Calculated results with some random noise added

compound  symmetry  system  method  remark  result
fluorite-type CaF2  -  As diffusing interstitially, q=+3  approximate DFT (r2SCAN)  3 of the search's elastic bands or relaxations gave no result, which could hide a lower path; r2SCAN's barrier changed by -0.37 eV from the smaller supercell to the larger, so it may not be converged in the cell's size; The lowest form's or the saddle's largest moves, in the smaller cell and then in HSE06, add up to over 0.8 Å, so HSE06's value is less sure  three-dimensional migration energy 2.09 eV
α-quartz GeO2  -  Br diffusing interstitially, q=+1  approximate DFT (r2SCAN)  -  [0 0 1] migration barrier 0.67 eV
zinc-blende CdTe  -  v_Cd-v_Te pair  approximate hybrid DFT (HSE06)  -  pairing energy (positive = bound) for v_Cd⁻² + v_Te⁺² -> (v_Cd–v_Te)⁰ 1.67 eV
wurtzite GaN  P63mc  Mn on Ga's site next to interstitial Li  approximate hybrid DFT (HSE06)  -  donor ionization energy (+1/0) 2.17 eV
β-Ga2O3  C2/m  S on O's site next to interstitial Ga  approximate hybrid DFT (HSE06)  S_O–Ga_i(+5) may not be converged; S_O–Ga_i(+3) may not be converged  (+5/+3) level's depth below the conduction band minimum 3.11 eV
zinc-blende ZnSe  -  N diffusing interstitially, q=0, unpaired electrons: 1  approximate hybrid DFT (HSE06)  -  three-dimensional migration energy 1.26 eV
rutile TiO2  P42/mnm  vacancy of O next to a vacancy of Ti  approximate hybrid DFT (HSE06)  sensitive to the host's soft mode; the host may rearrange around v_O–v_Ti(+1); the host may rearrange around v_Ti(-1)  pairing energy (positive = bound) for v_O⁺² + v_Ti⁻¹ -> (v_O–v_Ti)⁺¹ 1.72 eV
InGaZnO4  #10  Mg_Zn-W_In pair, alloy with ordered site occupancy  approximate hybrid DFT (HSE06)  Mg_Zn–W_In(+3) may not be converged; W_In(+3) may not be converged  pairing energy (positive = bound) for Fermi level at the valence band maximum 0.06 eV
wurtzite BeO  -  Ti diffusing interstitially, q=+2, unpaired electrons: 2  approximate DFT (r2SCAN)  -  migration energy barrier E_m parallel to the (0 0 1) plane 1.23 eV
α-Al2O3  #167  N_O-N_O pair  approximate hybrid DFT (HSE06)  -  pairing energy (positive = bound) for N_O⁺¹ + N_O⁺¹ -> (N_O–N_O)⁺² 2.76 eV
rhombohedral YOF  -  B diffusing interstitially, q=-1  approximate DFT (r2SCAN)  At the lowest form the closed shell isn't the lowest electronic state  migration energy barrier E_m parallel to the (0 0 1) plane 0.74 eV
ordered Hf0.5Zr0.5O2  #7  F_O-N_O pair, alloy with ordered site occupancy  approximate hybrid DFT (HSE06)  -  pairing energy (positive = bound) for neutral defects 3.95 eV
zinc-blende AlAs  -  Zn diffusing interstitially, q=0  approximate hybrid DFT (HSE06)  -  three-dimensional migration energy 0.82 eV
monoclinic HfO2  -  Ba_Hf-S_O pair  approximate hybrid DFT (HSE06)  -  pairing energy (positive = bound) for Fermi level at the conduction band minimum 0.79 eV
molybdenite (MoS2)  #194  Nb_Mo-H_i pair  approximate hybrid DFT (HSE06)  at or just beyond a band edge in HSE06  (0/-1) level's depth below the conduction band minimum 0.11 eV
monoclinic ZrO2  P21/c  C on O's site next to Nb on Zr's site  approximate hybrid DFT (HSE06)  -  (-1/-2) level relative to the valence band maximum 5.36 eV
bixbyite In2O3  -  Sn diffusing interstitially, q=+4  approximate DFT (r2SCAN)  In r2SCAN a form with the displaced host atom further from the guest, or the host further rearranged, lies up to 0.9 eV below the lowest compact form; The r2SCAN search in 320 sites also met a path whose top is at only about 1.4 eV; The lowest form's or the saddle's largest moves, in the smaller cell and then in HSE06, add up to over 0.8 Å, so HSE06's value is less sure  three-dimensional migration energy 1.31 eV
zinc-blende Si0.5Ge0.5  -  Sb_Si-v_Si pair, alloy with ordered site occupancy  approximate hybrid DFT (HSE06)  Sb_Si–v_Si(0) can rearrange into a lower defect; Sb_Si–v_Si(-1) can rearrange into a lower defect; Sb_Si–v_Si can rearrange into a lower defect  acceptor ionization energy (0/-1) 0.73 eV
zircon-type HfSiO4  -  In diffusing interstitially, q=+1  approximate DFT (r2SCAN)  -  [0 0 1] migration barrier 0.01 eV
Cu2O  #224  N_O defect  approximate hybrid DFT (HSE06)  -  (+1/0) level relative to the valence band maximum -0.02 eV
bixbyite Sc2O3  -  vanadium diffusing interstitially, q=+2, unpaired electrons: 3  approximate hybrid DFT (HSE06)  -  three-dimensional migration energy 2.73 eV
wurtzite ZnO  P63mc  Sn on Zn's site next to a vacancy of O  approximate hybrid DFT (HSE06)  -  pairing energy (positive = bound) for neutral defects 0.68 eV
low quartz (SiO2)  -  Ge_Si-v_Si pair  approximate hybrid DFT (HSE06)  Ge_Si–v_Si can rearrange into a lower defect  pairing energy (positive = bound) for neutral defects 0.59 eV
diamond cubic Si  #227  Zn_Si-Na_i pair  approximate hybrid DFT (HSE06)  -  pairing energy (positive = bound) for Zn_Si⁻² + Na_i⁺¹ -> (Zn_Si–Na_i)⁻¹ 1.39 eV
wurtzite AlN  -  Ca_Al-Zn_Al pair  approximate hybrid DFT (HSE06)  -  pairing energy (positive = bound) for Fermi level at the valence band maximum -0.35 eV
β-Si3N4  -  C_N-Ge_Si pair  approximate hybrid DFT (HSE06)  -  acceptor ionization energy (0/-1) 2.47 eV
rutile SnO2  P42/mnm  Ga on Sn's site next to In on Sn's site  approximate hybrid DFT (HSE06)  the host may rearrange around Ga_Sn–In_Sn(0)  (0/-1) level's depth below the conduction band minimum 1.35 eV
rhombohedral LaAlO3  -  Si diffusing interstitially, q=+4  approximate hybrid DFT (HSE06)  r2SCAN's barrier changed by +0.31 eV from the smaller supercell to the larger, so it may not be converged in the cell's size  three-dimensional migration energy 0.87 eV
diamond (C)  -  As_C-P_C pair  approximate hybrid DFT (HSE06)  As_C–P_C(0) has rearranged away from the named sites; the host may rearrange around As_C–P_C(0)  pairing energy (positive = bound) for Fermi level in the middle of the gap -2.97 eV
4H-SiC  #186  Si_C-N_i pair  approximate hybrid DFT (HSE06)  Si_C–N_i can rearrange into a lower defect; N_i can rearrange into a lower defect  pairing energy (positive = bound) for Si_C⁰ + N_i⁺¹ -> (Si_C–N_i)⁺¹ 1.34 eV
zinc-blende InP  F-43m  Si on In's site next to Sn on In's site  approximate hybrid DFT (HSE06)  -  pairing energy (positive = bound) for Fermi level at the conduction band minimum -0.51 eV
zinc-blende GaAs  #216  C_As-Cu_Ga pair  approximate hybrid DFT (HSE06)  C_As–Cu_Ga(0) may not be converged  pairing energy (positive = bound) for neutral defects -0.1 eV